Estimates for ideal, clean interfaces

We ran ML-predicted r²SCAN+rVV10 on orthorhombic ScSi (001) grown on tetragonal Ti<sub>3</sub>Ge (110) and found that its work of separation W<sub>sep</sub> is 2.44 J m-2.

We ran ML-predicted r²SCAN+rVV10 on Cmce Ga(100) on P4/nmm CuMnAs(001) and found that its work of separation W<sub>sep</sub> is 2.41 J m-2.

When the interface between Na (110) and AlF<sub>3</sub> (01−12) (rhombohedral trifluoride type) is calculated with ML-predicted r²SCAN+rVV10 (remark: this method failed a lab check: a work of adhesion's change between two substrates), the work of separation W<sub>sep</sub> is 0.73 J m-2.

We ran ML-predicted r²SCAN+rVV10 on tetragonal Zr<sub>9</sub>S<sub>2</sub> (001) grown on cubic YSb (100) and found that its work of separation W<sub>sep</sub> is 1.88 J m-2.

When orthorhombic RuB<sub>2</sub> (001) grown on monoclinic Ni<sub>3</sub>Sn<sub>4</sub> (001) is calculated with ML-predicted r²SCAN+rVV10, the work of separation W<sub>sep</sub> is 3.24 J m-2.

We ran ML-predicted r²SCAN+rVV10 on cubic RuGe (100) grown on trirutile Bi<sub>2</sub>MgO<sub>6</sub> (100) and found that its work of separation W<sub>sep</sub> is 3.01 J m-2.

We ran ML-predicted r²SCAN+rVV10 on R-3m LiPb(01-12) on P-1 HfZrO4(101) [baddeleyite (-101)] (remark: this method failed a lab check: work of separation) and found that its work of separation W<sub>sep</sub> is 1.28 J m-2.

When cubic TiIr<sub>3</sub> (110) grown on rutile RuO<sub>2</sub> (100) is calculated with ML-predicted r²SCAN+rVV10, the work of separation W<sub>sep</sub> is 3.42 J m-2.

When Pmmn Cu3Al(001) on P-3m1 La2O2S(0001) is calculated with ML-predicted r²SCAN+rVV10 (remark: this method failed a lab check: work of separation), the work of separation W<sub>sep</sub> is 0.94 J m-2.

We ran ML-predicted r²SCAN+rVV10 on rock-salt HoS (100) grown on monoclinic Ni<sub>3</sub>Sn<sub>4</sub> (001) and found that its work of separation W<sub>sep</sub> is 1.49 J m-2.

When cubic LaRu<sub>2</sub> (100) grown on fcc Al (110) is calculated with ML-predicted r²SCAN+rVV10, the work of separation W<sub>sep</sub> is 3.73 J m-2.

When trigonal TiTe<sub>2</sub> (0001) grown on cubic antiperovskite Ca<sub>3</sub>PN (110) is calculated with ML-predicted r²SCAN+rVV10 (remark: this method failed a lab check: work of separation), the work of separation W<sub>sep</sub> is 0.85 J m-2.

We ran ML-predicted r²SCAN+rVV10 on orthorhombic LaRh (010) grown on tetragonal SrGa<sub>4</sub> (112) and found that its work of separation W<sub>sep</sub> is 1.5 J m-2.

We ran ML-predicted r²SCAN+rVV10 on Fm-3m Rh(100) on P6/mmm YSi2(11-20) and found that its work of separation W<sub>sep</sub> is 4.31 J m-2.

When rhombohedral Ni<sub>3</sub>S<sub>2</sub> (10-11) grown on cubic CrN (100) is calculated with ML-predicted r²SCAN+rVV10 (remark: this method failed a lab check: work of separation), the work of separation W<sub>sep</sub> is 1.57 J m-2.

We ran ML-predicted r²SCAN+rVV10 on CaCu5-type ThIr<sub>5</sub> (0001) grown on fcc Rh (111) and found that its work of separation W<sub>sep</sub> is 5.04 J m-2.

We ran ML-predicted r²SCAN+rVV10 on tetragonal HfSiS (001) grown on tetragonal RuIn<sub>3</sub> (101) (remark: this method failed a lab check: work of separation) and found that its work of separation W<sub>sep</sub> is 0.83 J m-2.

We ran ML-predicted r²SCAN+rVV10 on β-W (110) grown on rhombohedral LaSb<sub>5</sub>O<sub>12</sub> (10-14) (remark: this method failed a lab check: work of separation) and found that its work of separation W<sub>sep</sub> is 3.08 J m-2.

We ran ML-predicted r²SCAN+rVV10 on orthorhombic MgB<sub>4</sub> (100) grown on monoclinic Ba<sub>2</sub>Bi<sub>2</sub>O<sub>5</sub> (10-1) and found that its work of separation W<sub>sep</sub> is 1.08 J m-2.

When tetragonal CuAu (110) grown on cubic RbF (100) is calculated with ML-predicted r²SCAN+rVV10 (remark: this method failed a lab check: work of separation), the work of separation W<sub>sep</sub> is 0.37 J m-2.

When Pm-3m Ni3Si(100) on P63/m Nb3S4(10-10) is calculated with ML-predicted r²SCAN+rVV10, the work of separation W<sub>sep</sub> is 2.4 J m-2.

When P4/mmm CuAu(110) on F-43m BeTe(111)B is calculated with ML-predicted r²SCAN+rVV10 (remark: this method failed a lab check: work of separation), the work of separation W<sub>sep</sub> is 1.12 J m-2.

We ran ML-predicted r²SCAN+rVV10 on hexagonal Mg (10-10) grown on cubic DyH<sub>2</sub> (111) and found that its work of separation W<sub>sep</sub> is 1.06 J m-2.

When I41/amd Mo2N(100) on P4/mmm Sr2Nb5O9(001) is calculated with ML-predicted r²SCAN+rVV10, the work of separation W<sub>sep</sub> is 2.73 J m-2.